amorphous Si79Al13Sr8 oxide by an ML model of a learned potential -> density 2.43 g/cm³
glassy germanium-tellurium-selenium (13 at.% Ge, 20 at.% Te and 67 at.% Se) by an ML model of a learned potential -> density 4.44 g/cm³
glassy germanium-silicon-tellurium-sulfur (7 at.% Ge, 60 at.% Si, 13 at.% Te and 20 at.% S) by an ML model of a learned potential -> density 3.33 g/cm³
glassy Ge24.3Ta9.3Sc2.1O43.1N21.2 by an ML model of a learned potential -> density 5.08 g/cm³
glassy Al/Ti-doped SiO2 (12 cation % Al and 8 cation % Ti) by an ML model of a learned potential -> density 2.24 g/cm³
glassy Si33Y4.1O44.7N18.3 by an ML model of a learned potential -> density 2.83 g/cm³
glassy La/Si/Sc-doped Al2O3 (8 cation % La, 6 cation % Si and 3 cation % Sc) by an ML model of a learned potential -> density 3.30 g/cm³
amorphous Sc50Ta28Se22 oxide by an ML model of a learned potential -> density 5.04 g/cm³
glassy germanium-silicon-tellurium-selenium (7 at.% Ge, 12 at.% Si, 51 at.% Te and 30 at.% Se) by an ML model of a learned potential -> density 4.59 g/cm³
amorphous Ga72Si28 oxynitride with 35% N by an ML model of a learned potential -> density 3.90 g/cm³
amorphous Si75Al14La11 oxide by an ML model of a learned potential -> density 2.71 g/cm³
amorphous Ge14Si13Se73 by an ML model of a learned potential -> density 3.54 g/cm³